Estimates, from a fitted model

Columns: ML-estimated fundamental band gap [eV]; ML-estimated volume per atom [Å³]; ML-estimated total thermal conductivity [W m⁻¹ K⁻¹]
AlAsS9Y4 2.26, 21, 1.1
Li3SbS4 2.83, 21, 3.7
Y0.02FeBi0.98O3 2.27, 12.8, 3.4
Cd6Ho2S2Te10Zn3 1.46, 30, 0.67
Nb4S10 0.94, 20, 3.0
KNaS2Zn 3.46, 23, 1.7
LuScFe2Se0.06O5.94 1.80, 11.2, 4.7
BLa7O10PdS3 2.04, 17.0, 2.2
Mg3Cr(PbS4)3 1.43, 24, 1.0
Fe2LaS6Sc 0.63, 19.5, 1.4
rhombohedral CrLiSe2 (R-3m) 0.97, 18.2, 1.8
Ga2Hf3Na12S15 2.95, 22, 1.1
tetragonal AgAlHg2Se4 (I-42m) 0.94, 26, 0.53
CdCr1.2In0.8Se4 1.19, 24, 1.7
Tl2Se0.94Te0.06Br6 2.05, 32, 0.44
TbDy0.1Sc0.9O3 5.52, 12.6, 2.1
LaO6SbSr2 4.04, 14.9, 2.1
Rb2SnCl5.4Br0.6 3.89, 29, 0.71
InK2ScSe4 2.28, 28, 1.2
tetragonal Cd3As1.85P0.15 (P42/nmc) 0.16, 25, 1.7
CdCr1.6Bi0.4S4 1.35, 20, 2.5
I5K2O15Sb 3.70, 16.4, 1.0
KSe4Si2 2.66, 28, 1.3
Al5LiSe12Ti2 1.36, 24, 1.2